Estimated by a model fitted to DFT

ML-estimated r²SCAN+rVV10 run on ScS(100) with a Ta₃AlC₂(0001) overlayer finished: W_sep = 2.34 J m-2
ML-estimated r²SCAN+rVV10 run on Pt(111) deposited on AlF₃(101̄0) (remark: this method failed a lab check: a work of adhesion's change between two substrates) finished: W_sep = 0.28 J m-2
ML-estimated r²SCAN+rVV10 run on Ru(0001) deposited on Mo-terminated MoB₂(0001) (remark: this method has passed no lab check, and failed one on pairs that react) finished: W_sep = 5.48 J m-2
ML-estimated r²SCAN+rVV10 run on Tm₂O₃(110) with a Sn(101) overlayer (remark: this method failed a lab check: work of separation) finished: W_sep = 1.04 J m-2
ML-estimated r²SCAN+rVV10 run on PtSn(101̄0) with a W₅Si₃(110) overlayer finished: W_sep = 2.51 J m-2
ML-estimated r²SCAN+rVV10 run on Fm-3m HfN(100) on P21 HfZrO4(001) [ferroelectric hafnia (100)] (remark: this method failed a lab check: work of separation) finished: W_sep = 2.13 J m-2
ML-estimated r²SCAN+rVV10 run on Zr₅Te₄(110) with an IrO₂(110) overlayer finished: W_sep = 2.58 J m-2
ML-estimated r²SCAN+rVV10 run on MoP(101̄1) with a PtSe₂(0001) overlayer finished: W_sep = 1.33 J m-2
ML-estimated r²SCAN+rVV10 run on RbHoS₂(0001) with a Ti₂AlN(0001) overlayer (remark: this method failed a lab check: work of separation) finished: W_sep = 0.36 J m-2
ML-estimated r²SCAN+rVV10 run on Pnma Cs2S(101) on Pna21 MgGeN2(100) finished: W_sep = 0.82 J m-2
ML-estimated r²SCAN+rVV10 run on P63/mmc BaAgSb(11-20) on R-3c AlF3(0001) finished: W_sep = 0.85 J m-2
ML-estimated r²SCAN+rVV10 run on Bi₂TeO₅(100) with a PrCd(100) overlayer (remark: this method failed a lab check: work of separation) finished: W_sep = 3.56 J m-2
ML-estimated r²SCAN+rVV10 run on TmN(100) with a BaTiF₆(011̄2) overlayer finished: W_sep = 0.72 J m-2
ML-estimated r²SCAN+rVV10 run on Sr₂NBr(101̄4) with a Sn₂S₃(001) overlayer finished: W_sep = 0.73 J m-2
ML-estimated r²SCAN+rVV10 run on RbN₃(001) with a Pd₃Sn(100) overlayer (remark: this method failed a lab check: work of separation) finished: W_sep = 0.78 J m-2
ML-estimated r²SCAN+rVV10 run on W(110) deposited on YAlO₃(100) (remark: this method failed a lab check: a work of adhesion's change between two substrates) finished: W_sep = 1.85 J m-2
ML-estimated r²SCAN+rVV10 run on Im-3m V(110) on I4/mcm W5Si3(101) finished: W_sep = 5.12 J m-2
ML-estimated r²SCAN+rVV10 run on TmAu(110) with a Sc₅Si₃(101̄0) overlayer finished: W_sep = 2.39 J m-2
ML-estimated r²SCAN+rVV10 run on Cd(0001) deposited on V-terminated V₃Si(111) (remark: this method has passed no lab check, and failed one on pairs that react) finished: W_sep = 2.38 J m-2
ML-estimated r²SCAN+rVV10 run on BaNbO₃(100) with a Cr(100) overlayer finished: W_sep = 3.34 J m-2
ML-estimated r²SCAN+rVV10 run on V₂Se₉(110) with a Pt(111) overlayer (remark: this method failed a lab check: work of separation) finished: W_sep = 1.51 J m-2
ML-estimated r²SCAN+rVV10 run on WP₂(010) with a LaNi₂(100) overlayer finished: W_sep = 2.94 J m-2
ML-estimated r²SCAN+rVV10 run on I4/mcm Mo2B(101) on P63/m Si3N4(10-10) (remark: this method failed a lab check: work of separation) finished: W_sep = 3.22 J m-2
ML-estimated r²SCAN+rVV10 run on Pnma Ni2Ge(100) on Pnma K2SO4(001) (remark: this method failed a lab check: work of separation) finished: W_sep = 0.64 J m-2
ML-estimated r²SCAN+rVV10 run on Ca₃VN₃(010) with a K₂Te(111) overlayer finished: W_sep = 0.45 J m-2
ML-estimated r²SCAN+rVV10 run on AlN(101̄0) with a Mo₂GaC(0001) overlayer (remark: this method failed a lab check: work of separation) finished: W_sep = 2.84 J m-2
ML-estimated r²SCAN+rVV10 run on RbLaO₂(0001) with a LuMg(100) overlayer (remark: this method failed a lab check: work of separation) finished: W_sep = 0.21 J m-2
ML-estimated r²SCAN+rVV10 run on PtTe(0001) with an Ag(100) overlayer finished: W_sep = 1.19 J m-2
ML-estimated r²SCAN+rVV10 run on SrSn(010) with a NbRu(101) overlayer finished: W_sep = 1.97 J m-2
ML-estimated r²SCAN+rVV10 run on Ba₂ZrO₄(001) with a K(110) overlayer (remark: this method failed a lab check: work of separation) finished: W_sep = 0.29 J m-2
ML-estimated r²SCAN+rVV10 run on CdTe(100) with a Ca₂Ge(100) overlayer finished: W_sep = 1.08 J m-2
ML-estimated r²SCAN+rVV10 run on TaB(111) with a ZrTe(101̄0) overlayer finished: W_sep = 1.39 J m-2